Approximate values: calculated results with some random noise added.

The approximate HSE result for the migration barrier height along [0 1 0] of Pd interstitial migration in orthorhombic yttrium trifluoride (Pnma, #62, q=0) is about 0.68 eV.
Estimated GB segregation energy E_seg per defect for a (11-21) grain boundary in Ru with S in hole 1 (approximate r²SCAN): -0.9 eV.
The work of separation without relaxation that approximate r²SCAN+rVV10 assigns to Rh(111)/1L-HfSe2 is about 1.61 J m-2.
Applied to the hexagonal BN(0001)/AcOCl(001) heterojunction, approximate r²SCAN+rVV10 with HSE06 band edges gives the ΔEc (BN relative to AcOCl) as about 0.4 eV.
System: a pair made of a P substitutional on Si and a P substitutional on Si (P_Si–P_Si) in zinc-blende SiGe (an ordered alloy) (remark: P_Si–P_Si(0) can rearrange into a lower defect; P_Si–P_Si can rearrange into a lower defect; at or just beyond a band edge in HSE06); functional: approximate HSE; E_CBM - E(+/0): about 0.29 eV.
Based on approximate HSE06+SOC, the ΔEc (ZnSe relative to Ge0.875Sn0.125) for Ge0.875Sn0.125/ZnSe on Ge(110) (remark: this method failed a lab check: barrier for electrons) is estimated at about 0.34 eV.
Result for substitutional P on Si site 3 of plane 4, with 4 Si nearest neighbors, in sample 2 of an amorphous Co0.50Si0.50 contact to Si, approximate HSE06 (VASP, unrelaxed) level, segregation energy with respect to a bulk site: -0.6 eV.
Method: approximate HSE06+SOC; property: electron injection barrier shift; structure: As for Ge in the film (site 3, with 4 Ti and 2 Si as neighbours) at a contact of amorphous Ti0.33(Si,Ge)0.67 on Si0.5Ge0.5, sample 3; value: -0.22 eV.
For substitutional Sn on Ge or Si sites at the Si0.5Ge0.5/Si(001) interface (1.69×10¹⁴ per cm²) (remark: the alloy is an ordered stand-in), we find the approximate r²SCAN segregation energy from bulk Si to be about 0.02 eV.
If you need the metastable E(3+/2+) - E_VBM for a pair made of a Hf substitutional on Al and a N substitutional on O (Hf_Al–N_O) in rhombohedral lanthanum aluminum oxide, approximate r²SCAN gives 0.48 eV.
